Estimated by a model fitted to DFT

crystal; space group; system; method; remark; result
beta-Si3N4; P6_3/m; Zr–Lu complex (ZrSi–LuSi); estimated hybrid DFT (HSE06); -; binding energy (positive if they attract) (between neutral defects) 0.21 eV
HfSiO4; I41/amd; As on Hf's site next to Mo on Hf's site; estimated hybrid DFT (HSE06); -; binding energy (positive if they attract) (between neutral defects) 0.42 eV
InGaZnO4; P2/m; Sc–Sb complex (ScZn–SbZn), ordered alloy; surrogate hybrid DFT (HSE06); shallow levels aren't counted; transition level above valence band (+4/+2) 1.78 eV
zinc-blende ZnTe; -; vacancy–Lu complex (VTe–LuZn); ML-hybrid DFT (HSE06); shallow levels aren't counted; transition level below conduction band (+1/0) 0.22 eV
Si; Fd-3m; Cr migration by the interstitial mechanism, diamond-cubic, charge 0; surrogate DFT (r2SCAN); -; migration barrier 0.96 eV
hexagonal BN; -; Ni–O complex (Ni_i–O_N); estimated hybrid DFT (HSE06); -; binding energy (positive if they attract) (O_N(0) + Ni_i(-1) → O_N–Ni_i(-1)) 3.03 eV
cuprite (Cu2O); -; S–P complex (SO–PO); ML-predicted hybrid DFT (HSE06); shallow levels aren't counted; transition level above valence band (+1/0) 0.58 eV
ZrSiO4; I41/amd; Mg on Si's site next to Ti on Zr's site; ML-estimated hybrid DFT (HSE06); shallow levels aren't counted; transition level below conduction band (-2/-3) 1.53 eV